According to ML-r2SCAN+U+rVV10, TiMnPO5 (space group C2/c) has an energy separation to the next conduction band of the same spin of 0.1 eV.
At the ML-r2SCAN+U level, Na2MnNb6Cl18 (space group R-3) shows an energy separation to the next conduction band of the same spin of 0.0 eV.
At the ML-r2SCAN+rVV10 level, CsNaMnAs2O6 (space group Pc) shows an energy separation to the next conduction band of the same spin of 0.2 eV.
At the ML-r2SCAN+U level, MnIn7(AsS4)8 (space group Pm) shows an energy separation to the next conduction band of the same spin of 0.6 eV.
At the ML-r2SCAN+U level, Cs4KNaFe2F12 (space group P-1) shows an energy separation to the next conduction band of the same spin of 0.0 eV.
According to ML-r2SCAN+U, SrMnGeO5 (space group C2/m) has an energy separation to the next conduction band of the same spin of 0.2 eV.
At the ML-r2SCAN+U level, MnAsF5 (space group C2/c) shows an energy separation to the next conduction band of the same spin of 0.2 eV.
According to ML-r2SCAN+U, NaCoF4 (space group P21/c) has an energy separation to the next conduction band of the same spin of 0.0 eV.